Estimated by a model fitted to DFT

compound & functional & remark & work per unit area to separate the interface into two free surfaces [J/m^2] \\
\hline
Ti2N(210)/cubic TaN(100) interface & ML-estimated r²SCAN+rVV10 & - & 3.75 \\
LuRh2(110)/Cs2PtCl6(110) interface & ML-estimated r²SCAN+rVV10 & this method failed a lab check: work of separation & 1.78 \\